Surrogate-model predictions

Task: estimate the ML-predicted HSE06 result for the nearest-neighbour configuration of the K-on-W substitution and Mo substituting for W in tungstenite (WS2) (space group P63/mmc).
Answer: binding energy evaluated at the conduction band's bottom -0.15 eV

Q: What does ML-predicted DFT-r2SCAN give for interstitial vanadium diffusion in ordered zinc-blende Si0.5Ge0.5 (space group F-43m) (net charge 0)?
A: The migration barrier is 1.39 eV.

Task: estimate the ML-r2SCAN result for Cl_int [+1] in MgO (space group Fm-3m) (rock-salt).
Answer: rate-limiting migration barrier 1.62 eV

Q: What does ML-predicted HSE06 give for Sn on the Al sublattice with substitutional Zr on the Al site as its nearest neighbour in wurtzite AlN?
A: The defect-pair binding energy for Sn_Al(-1) + Zr_Al(+1) → Sn_Al–Zr_Al(0) is 1.19 eV.

Q: What does ML-predicted r2SCAN give for Cl_C–V_C pair with charge -1 in 4H-SiC?
A: The activation energy for migration is 3.97 eV.

Task: estimate the ML-estimated r2SCAN result for substitutional H on the Mo sublattice diffusing with a Mo vacancy in Mo (space group Im-3m) (bcc).
Answer: kinetic barrier to long-range diffusion 0.95 eV

Q: What does estimated r2SCAN give for the interstitial Cl atom in the -1 charge state in Si (diamond-cubic)?
A: The migration enthalpy is 1.11 eV.

Q: What does ML-predicted HSE06 give for Mn occupying one Mo site as a nearest neighbour of Be occupying one Mo site in bulk 2H-MoS2?
A: The complex binding energy for total charge -2 is 0.65 eV.

Q: What does estimated HSE06 give for a B_Si substitution paired with Cd in place of one Si atom in sinoite (Si2N2O) (remark: shallow levels aren't counted)?
A: The transition level above valence band (-2/-3) is 3.36 eV.

Task: estimate the estimated HSE06 result for Sb on Ga's site next to Y on In's site in InGaZnO4 (space group P2/m) (an ordered alloy).
Answer: binding energy evaluated at the conduction band's bottom 0.06 eV

Q: What does estimated HSE06 give for a single Al atom replacing Zr and an extra O atom between lattice sites on neighbouring sites in monoclinic ZrO2?
A: The binding energy (attraction positive) for Al_Zr(-1) + O_i(+1) → Al_Zr–O_i(0) is 1.13 eV.

Q: What does ML-predicted HSE06 give for N substituting for O paired with Re on the Si site in HfSiO4 (space group I41/amd)?
A: The binding energy when E_F lies at mid-gap is 1.23 eV.